Formula; Space group; Method; Remark; Result
(001)-oriented CaLaMg surface; I4mm; ML-r²SCAN; -; r²SCAN adsorption energy of H -0.82 eV
Sc4Co5Zn; Cmmm; ML-r²SCAN; -; bulk modulus 104 GPa
Nb3Mg on amorphous Al2O3; -; ML-r²SCAN; "a learned potential made the glass; this method failed a lab check"; eWF 3.47 eV
P63/mmc WB2(0001) on Pnnm Bi2O2S(021); -; ML-r2SCAN+rVV10 with HSE06 band edges; this method failed a lab check; Schottky barrier height for electrons -0.37 eV
amorphous Al0.7Ga0.3O1.5 on monolayer WS2; -; ML-r2SCAN with hybrid band edges; "a learned potential made the glass; this method failed a lab check"; conduction band offset (barrier for electrons) 0.96 eV
As18S75Te7 glass; -; ML-r2SCAN+D3; a learned potential made the glass; predicted bandgap without tail states 1.85 eV
(023)-oriented MoPd2 surface; Cmcm; ML-r2SCAN+rVV10; -; work function φ 4.91 eV
Ge2H5C2N3O2; P-1; ML-r²SCAN; without LO-TO splitting; highest phonon wavenumber at q = 0 (without LO–TO splitting) 3616 cm⁻¹